Values estimated by a neural network (not first-principles results)

When the BiScO₃/Ba₀.₅Pb₀.₅ZrO₃ heterojunction on a (001) PbZr₀.₇₅Sn₀.₂₅O₃ substrate is calculated with an ML model of a dielectric-dependent hybrid + SOC (remark: this method failed a lab check), the conduction-band offset (Ba₀.₅Pb₀.₅ZrO₃ minus BiScO₃) is 0.79 eV.
When the PbHf₀.₅Ge₀.₅O₃/PbSn₀.₅Ti₀.₅O₃ heterojunction on a (001) LSAT substrate is calculated with an ML model of a dielectric-dependent hybrid + SOC (remark: this method failed a lab check), the conduction-band offset (PbSn₀.₅Ti₀.₅O₃ minus PbHf₀.₅Ge₀.₅O₃) is 0.05 eV.
When the KTa₀.₅Nb₀.₅O₃/La₀.₅Y₀.₅AlO₃ heterojunction on a (001) GdScO₃ substrate is calculated with an ML model of a dielectric-dependent hybrid + SOC (remark: this method failed a lab check), the conduction-band offset (La₀.₅Y₀.₅AlO₃ minus KTa₀.₅Nb₀.₅O₃) is 3.20 eV.
We ran an ML model of a dielectric-dependent hybrid + SOC on the LaInO₃/La₀.₅Bi₀.₅AlO₃ heterojunction on a (001) K₀.₅Na₀.₅TaO₃ substrate (remark: this method failed a lab check) and found that its conduction-band offset (La₀.₅Bi₀.₅AlO₃ minus LaInO₃) is -0.73 eV.
When the β-Al₀.₅In₀.₂₅Ga₁.₂₅O₃/β-AlGaO₃ heterojunction on a (001) β-Al₀.₅In₀.₂₅Ga₁.₂₅O₃ substrate is calculated with an ML model of a dielectric-dependent hybrid + SOC (remark: this method failed a lab check), the conduction-band offset (β-AlGaO₃ minus β-Al₀.₅In₀.₂₅Ga₁.₂₅O₃) is 0.67 eV.
We ran an ML model of a dielectric-dependent hybrid + SOC on the PbZr₀.₅Ti₀.₅O₃/KTaO₃ heterojunction on a (001) K₀.₅Na₀.₅TaO₃ substrate (remark: this method failed a lab check) and found that its conduction-band offset (KTaO₃ minus PbZr₀.₅Ti₀.₅O₃) is -0.42 eV.
When the SrSn₀.₇₅Ti₀.₂₅O₃/KTa₀.₇₅Nb₀.₂₅O₃ heterojunction on a (001) PbTiO₃ substrate is calculated with an ML model of a dielectric-dependent hybrid + SOC (remark: this method failed a lab check), the conduction-band offset (KTa₀.₇₅Nb₀.₂₅O₃ minus SrSn₀.₇₅Ti₀.₂₅O₃) is -1.68 eV.
When the PbHfO₃/Sr₀.₅Pb₀.₅Zr₀.₇₅Sn₀.₂₅O₃ heterojunction on a (001) PbSnO₃ substrate is calculated with an ML model of a dielectric-dependent hybrid + SOC (remark: this method failed a lab check), the conduction-band offset (Sr₀.₅Pb₀.₅Zr₀.₇₅Sn₀.₂₅O₃ minus PbHfO₃) is 0.87 eV.
When the KTaO₃/BiGa₀.₅Y₀.₅O₃ heterojunction on a (001) GdScO₃ substrate is calculated with an ML model of a dielectric-dependent hybrid + SOC (remark: this method failed a lab check), the conduction-band offset (BiGa₀.₅Y₀.₅O₃ minus KTaO₃) is 0.78 eV.
We ran an ML model of a dielectric-dependent hybrid + SOC on the AgNbO₃/PbZrO₃ heterojunction on a (001) LaYO₃ substrate (remark: this method failed a lab check) and found that its conduction-band offset (PbZrO₃ minus AgNbO₃) is 1.26 eV.
When the YScO₃/NaNb₀.₇₅Sb₀.₂₅O₃ heterojunction on a (001) KNbO₃ substrate is calculated with an ML model of a dielectric-dependent hybrid + SOC (remark: this method failed a lab check), the conduction-band offset (NaNb₀.₇₅Sb₀.₂₅O₃ minus YScO₃) is -3.23 eV.
When the PbTiO₃/PbHfO₃ heterojunction on a (001) SrZrO₃ substrate is calculated with an ML model of a dielectric-dependent hybrid + SOC (remark: this method failed a lab check), the conduction-band offset (PbHfO₃ minus PbTiO₃) is 0.91 eV.
When the K₀.₅Ag₀.₅NbO₃/KTaO₃ heterojunction on a (001) SrTiO₃ substrate is calculated with an ML model of a dielectric-dependent hybrid + SOC (remark: this method failed a lab check), the conduction-band offset (KTaO₃ minus K₀.₅Ag₀.₅NbO₃) is 0.57 eV.
We ran an ML model of a dielectric-dependent hybrid + SOC on β-Al0.5In0.5GaO3/β-Ga2O3 on β-Al0.25Ga1.75O3(010) (remark: this method failed a lab check) and found that its conduction-band offset (β-Ga₂O₃ minus β-Al₀.₅In₀.₅GaO₃) is 0.14 eV.
We ran an ML model of a dielectric-dependent hybrid + SOC on the β-Al₀.₂₅In₀.₂₅Ga₁.₅O₃/β-AlGaO₃ heterojunction on a (001) β-In₀.₂₅Ga₁.₇₅O₃ substrate (remark: this method failed a lab check) and found that its conduction-band offset (β-AlGaO₃ minus β-Al₀.₂₅In₀.₂₅Ga₁.₅O₃) is 0.80 eV.
When the KTa₀.₅Nb₀.₅O₃/Sr₀.₅Pb₀.₅SnO₃ heterojunction on a (001) SrTiO₃ substrate is calculated with an ML model of a dielectric-dependent hybrid + SOC (remark: this method failed a lab check), the conduction-band offset (Sr₀.₅Pb₀.₅SnO₃ minus KTa₀.₅Nb₀.₅O₃) is 0.77 eV.
We ran an ML model of a dielectric-dependent hybrid + SOC on the KTa₀.₅Nb₀.₅O₃/SrHf₀.₂₅Ti₀.₇₅O₃ heterojunction on a (001) Sr₀.₅Pb₀.₅HfO₃ substrate (remark: this method failed a lab check) and found that its conduction-band offset (SrHf₀.₂₅Ti₀.₇₅O₃ minus KTa₀.₅Nb₀.₅O₃) is 0.35 eV.
We ran an ML model of a dielectric-dependent hybrid + SOC on the β-AlGaO₃/β-In₀.₂₅Ga₁.₇₅O₃ heterojunction on a (2̄01) β-Al₀.₅Ga₁.₅O₃ substrate (remark: this method failed a lab check) and found that its conduction-band offset (β-In₀.₂₅Ga₁.₇₅O₃ minus β-AlGaO₃) is -0.95 eV.
We ran an ML model of a dielectric-dependent hybrid + SOC on the CaZrO₃/PbHf₀.₂₅Sn₀.₇₅O₃ heterojunction on a (001) La₀.₅Bi₀.₅Al₀.₅Sc₀.₅O₃ substrate (remark: this method failed a lab check) and found that its conduction-band offset (PbHf₀.₂₅Sn₀.₇₅O₃ minus CaZrO₃) is -1.83 eV.
When the LaGaO₃/PbHf₀.₇₅Ti₀.₂₅O₃ heterojunction on a (001) CaZrO₃ substrate is calculated with an ML model of a dielectric-dependent hybrid + SOC (remark: this method failed a lab check), the conduction-band offset (PbHf₀.₇₅Ti₀.₂₅O₃ minus LaGaO₃) is -1.45 eV.
We ran an ML model of a dielectric-dependent hybrid + SOC on the β-Al₀.₇₅In₀.₂₅GaO₃/β-Al₀.₇₅Ga₁.₂₅O₃ heterojunction on a (2̄01) β-Al₀.₇₅Ga₁.₂₅O₃ substrate (remark: this method failed a lab check) and found that its conduction-band offset (β-Al₀.₇₅Ga₁.₂₅O₃ minus β-Al₀.₇₅In₀.₂₅GaO₃) is 0.11 eV.
When the β-Al₀.₇₅In₀.₂₅GaO₃/β-AlGaO₃ heterojunction on a (001) β-Al₁.₅In₀.₅O₃ substrate is calculated with an ML model of a dielectric-dependent hybrid + SOC (remark: this method failed a lab check), the conduction-band offset (β-AlGaO₃ minus β-Al₀.₇₅In₀.₂₅GaO₃) is 0.46 eV.
We ran an ML model of a dielectric-dependent hybrid + SOC on the β-Al₁.₅In₀.₅O₃/β-Al₀.₇₅Ga₁.₂₅O₃ heterojunction on a (010) β-Al₀.₅In₀.₂₅Ga₁.₂₅O₃ substrate (remark: this method failed a lab check) and found that its conduction-band offset (β-Al₀.₇₅Ga₁.₂₅O₃ minus β-Al₁.₅In₀.₅O₃) is -0.06 eV.
When the SrZr₀.₂₅Sn₀.₇₅O₃/NaSbO₃ heterojunction on a (001) SrTiO₃ substrate is calculated with an ML model of a dielectric-dependent hybrid + SOC (remark: this method failed a lab check), the conduction-band offset (NaSbO₃ minus SrZr₀.₂₅Sn₀.₇₅O₃) is -2.70 eV.
When BaSnO3/KNbO3 on PrScO3(001) is calculated with an ML model of a dielectric-dependent hybrid + SOC (remark: this method failed a lab check), the conduction-band offset (KNbO₃ minus BaSnO₃) is -0.13 eV.
We ran an ML model of a dielectric-dependent hybrid + SOC on the K₀.₅Ag₀.₅NbO₃/KTa₀.₅Nb₀.₅O₃ heterojunction on a (001) SrSnO₃ substrate (remark: this method failed a lab check) and found that its conduction-band offset (KTa₀.₅Nb₀.₅O₃ minus K₀.₅Ag₀.₅NbO₃) is 0.22 eV.
We ran an ML model of a dielectric-dependent hybrid + SOC on the Y₀.₅Bi₀.₅ScO₃/BaTiO₃ heterojunction on a (001) KTaO₃ substrate (remark: this method failed a lab check) and found that its conduction-band offset (BaTiO₃ minus Y₀.₅Bi₀.₅ScO₃) is -1.74 eV.
We ran an ML model of a dielectric-dependent hybrid + SOC on the Sr₀.₅Ca₀.₅Zr₀.₅Ti₀.₅O₃/LaAlO₃ heterojunction on a (001) BaSnO₃ substrate (remark: this method failed a lab check) and found that its conduction-band offset (LaAlO₃ minus Sr₀.₅Ca₀.₅Zr₀.₅Ti₀.₅O₃) is 0.73 eV.
When the β-Al₁.₅In₀.₂₅Ga₀.₂₅O₃/β-Al₁.₂₅Ga₀.₇₅O₃ heterojunction on a (010) β-Al₀.₅In₀.₂₅Ga₁.₂₅O₃ substrate is calculated with an ML model of a dielectric-dependent hybrid + SOC (remark: this method failed a lab check), the conduction-band offset (β-Al₁.₂₅Ga₀.₇₅O₃ minus β-Al₁.₅In₀.₂₅Ga₀.₂₅O₃) is 0.31 eV.
When the β-Al₀.₅Ga₁.₅O₃/β-Al₀.₅In₀.₂₅Ga₁.₂₅O₃ heterojunction on a (010) β-Al₀.₂₅Ga₁.₇₅O₃ substrate is calculated with an ML model of a dielectric-dependent hybrid + SOC (remark: this method failed a lab check), the conduction-band offset (β-Al₀.₅In₀.₂₅Ga₁.₂₅O₃ minus β-Al₀.₅Ga₁.₅O₃) is -0.28 eV.
We ran an ML model of a dielectric-dependent hybrid + SOC on the PbHfO₃/AgNbO₃ heterojunction on a (001) PbHfO₃ substrate (remark: this method failed a lab check) and found that its conduction-band offset (AgNbO₃ minus PbHfO₃) is -1.27 eV.
When SrHf0.5Sn0.5O3/KTa0.75Nb0.25O3 on CaSnO3(001) is calculated with an ML model of a dielectric-dependent hybrid + SOC (remark: this method failed a lab check), the conduction-band offset (KTa₀.₇₅Nb₀.₂₅O₃ minus SrHf₀.₅Sn₀.₅O₃) is -2.97 eV.